Estimates, from a fitted model

# ML-estimated lattice constant a [Å]; ML-estimated thermal conductivity [W/(m K)]
F4̄3m ScAlBi is 5.018, 17
Fm3̄m K₃LaF₆ is 8.58, 1.9
R3̄m Rb₃Bi₀.₂Sb₁.₈Au₃ is 7.00, 0.63
P4/nmm BaSn₀.₉₉Pb₀.₀₁F₄ is 4.568, 1.1